Rough figures, taken from calculations and perturbed at random

Crystal	Symmetry	Case	Method	Remark	Result
wurtzite AlN	-	Zr in place of one Al atom beside a Be atom occupying an Al site	approximate HSE06	-	binding energy of the pair in charge state +1 0.36 eV
HfZrO4	Pc	nearest-neighbour configuration of the La_Zr substitutional defect and a vacancy left by a missing O atom, an ordered alloy	approximate HSE06	the host may rearrange around La_Zr(+2)	pair binding energy for a Fermi level at the host's own trapped hole's level 0.59 eV
monoclinic HfO2	P21/c	substitutional Ba on the Hf sublattice next to a V_O vacancy	approximate HSE06	the host may rearrange around Ba_Hf–v_O(+2); a lower state of Ba_Hf–v_O(+2) may be missing; the host may rearrange around Ba_Hf(0)	binding energy associated with Ba_Hf(0) + v_O(+2) → Ba_Hf–v_O(+2) 1.51 eV
alpha-quartz SiO2	-	C on O's site next to S on O's site	approximate HSE06	C_O–S_O(+3) may not be converged; S_O(+2) may not be converged; the host may rearrange around S_O(+2)	binding energy (Fermi level at the valence band's top) 0.81 eV
β-Ga2O3	-	complex of In in place of one Ga atom and interstitial H	approximate HSE06	-	fixed-charge binding energy (q = +1) -0.14 eV
InGaZnO4	P2/m	interstitially diffusing Sb [+3], ordered crystalline	approximate r2SCAN	In r2SCAN a form with the displaced host atom further from the guest, or the host further rearranged, lies up to 0.3 eV below the lowest compact form	activation energy for migration (along [0 1 0]) 1.4 eV
α-Al2O3	-	Ca on Al's site next to Zn on Al's site	approximate HSE06	the host may rearrange around Ca_Al–Zn_Al(+1)	binding energy of the pair in charge state +1 0.91 eV
monoclinic ZrO2	-	first-neighbour pair formed by a single Y atom replacing Zr and the Al-on-Zr substitution	approximate HSE06	-	charge-conserving binding energy for Al_Zr(-1) + Y_Zr(-1) → Al_Zr–Y_Zr(-2) 0.03 eV
4H-SiC	-	pair made of vanadium substituting for Si and H at an interstitial site	approximate HSE06	-	complex binding energy (energy cost of separating the pair) for vanadium_Si⁰ + Hᵢ⁻ -> (vanadium_Si–Hᵢ)⁻ 0.94 eV
zinc-blende InP	F-43m	vacancy on the In site beside S at a P site	approximate HSE06	S_P–v_In can rearrange into a lower defect; v_In(0) can rearrange into a lower defect; the host may rearrange around v_In(0); v_In can rearrange into a lower defect	binding energy (positive if they attract) (between neutral defects) 1.45 eV
wurtzite GaN	P63mc	C_Ga-Cd_Ga pair	approximate HSE06	-	E_B (neutral) 3.85 eV
tetragonal SrTiO3	-	Na atom occupying a Sr site next to a missing Sr atom	approximate HSE06	sensitive to the host's soft mode; the perfect host can distort, which the reference lacks; the host may rearrange around Na_Sr–v_Sr(0)	ε(0/-3) − E_V 0.99 eV